# ML estimates for materials that may not exist

Calculations on the interface between crystalline CrW and a-ZrO2 with ML-r2SCAN (remark: a learned potential made the glass; this method failed a lab check) yield an effective work function of 3.94 eV.

Calculations on Co3Ag on amorphous SiO2 with ML-r2SCAN (remark: a learned potential made the glass; this method failed a lab check) yield an effective work function of 3.92 eV.

Calculations on the interface between Ti3In and a-HfO2 with ML-r2SCAN (remark: a learned potential made the glass; this method failed a lab check) yield an effective work function of 3.61 eV.

With ML-r2SCAN, we obtain for the interface between crystalline Hf3MoC4 and a-Al2O3 (remark: a learned potential made the glass; this method failed a lab check) an effective work function of 3.91 eV.

Calculations on the interface between largely disordered SrTa and a-HfO2 with ML-r2SCAN (remark: a learned potential made the glass; this method failed a lab check) yield an effective work function of 3.29 eV.

With ML-r2SCAN, we obtain for the interface between Os3Pt and a-HfSiO4 (remark: a learned potential made the glass; this method failed a lab check) an effective work function of 4.96 eV.

Calculations on the interface between Cd3Sn and a-Al2O3 with ML-r2SCAN (remark: a learned potential made the glass; this method failed a lab check) yield an effective work function of 3.98 eV.

Calculations on the interface between Ag3Co and a-HfSiO4 with ML-r2SCAN (remark: a learned potential made the glass; this method failed a lab check) yield an effective work function of 4.25 eV.